Estimates, from a fitted model

# ML-estimated mean atomic volume [Å³]; ML-estimated formation enthalpy [eV/atom]
Li2Eu3, 36.8, -0.08
Mg2Hg2OF6, 12.52, -2.5
BHIN, 19.14, -0.67
NaEuP4O12, 12.72, -2.7
AsSeI₂F₆, 21.6, -1.5
Br₆Li₂Te, 28.5, -1.0
CaAs₄Co₆, 13.82, -0.41
Na₆Ga₁₆Au₇, 19.10, -0.30
NaO12Se2V3, 13.33, -1.8
H₃C₁₃Se₂O₆, 12.53, -0.13
GdNiSb₀.₉Bi₀.₁, 21.5, -0.9
CaY₅Ga₃Pd₃, 22.9, -0.8
Ba₂ErPO₆, 13.98, -3.4
CsSrCr₃F₁₂, 14.82, -3.3
SrTiAs₂O₈, 13.68, -2.3
Na2SbSH3O4, 13.40, -1.3
Tb2CuAgSe4, 23.5, -1.4
Cu₀.₇Ag₀.₃Al₅S₈, 18.93, -1.2
LaRh₁₀As₆, 15.32, -0.65
CoAlSiO₄(OH), 9.43, -2.5
Rb₂GeTe₄, 39.1, -0.63
YMoHTiO7, 12.60, -2.7
Li₂Zn₃Si₄O₁₂, 11.59, -2.7
TlGaBr₄ [Pnma], 33.9, -1.0
Cs₂Fe₃S₄ [Fmmm], 25.7, -1.0
K₂CLi₂, 28.7, 0.13
AgH₆Se₃ClN₄, 14.10, -0.01
Sr₀.₉₉₈₈Eu₀.₀₀₁₃H₁.₃F₀.₇ [Fm3̄m], 15.60, -1.9
TmPd₄Ni, 16.08, -0.52
Co₆CrY₂, 14.20, -0.17
MnGe₂S₆, 22.4, -0.53
Sr5Sb2Cl2O9, 16.97, -2.7